Machine-learning estimates for real and hypothetical materials.

[ML-r2SCAN] Rb4WS5 (space group P2_1/m, #11), (1 0 2) face: DFT-r2SCAN CH3 adsorption energy = 0.87 eV
[ML-r2SCAN] Ho5GeTe5 (space group P-4m2, #115) (remark: 4f levels left out): estimated bandgap energy = 0.00 eV
[ML-r²SCAN+rVV10] a-Y-Si-La-Zr-O (cation ratio Y:Si:La:Zr = 44:28:22:6) (remark: a learned potential made the glass): density ρ = 4.86 g/cm^3
[ML-r²SCAN+rVV10] AgAc2SbO6 (space group R3): bulk elastic modulus = 112 GPa
[ML-HSE06] SrLu6Si8O26 (space group I4_1/a, #88): estimated bandgap energy = 6.67 eV
[ML-r2SCAN] Ta5Ge3B (space group P63/mcm), (11-24) surface: surface energy = 2.06 J/m²
[ML-r2SCAN] amorphous Ni57As33Zr10 oxide (remark: a learned potential made the glass): ε(0) = 11.8
[ML-r2SCAN] GaCoSi2B2Ru2 (space group P-3, #147): bulk resistivity at room temperature = 36.7 μΩ·cm
[ML-r2SCAN] copper (space group I4/mmm, #139), dilute Sn impurity: heat of solution ΔH_sol from the pure element = 0.54 eV
[ML-r²SCAN+rVV10 with HSE06 band edges] Ni(001) on top of NaTaO3(120): n-type Schottky barrier = 0.36 eV
[ML-r²SCAN+rVV10 with HSE06 band edges] Sc2GeS5 (space group P-1, #2), point defect S_i (remark: further charges may be stable): (0/1+) CTL above the VBM = 0.66 eV
[ML-r²SCAN+rVV10] ordered Hg0.4Cd0.6Se (space group C2, #5): estimated bandgap energy = 0.39 eV